TlInCuCl3 (P2_13); ML-DFT-HSE06; estimated bandgap energy 3.33 eV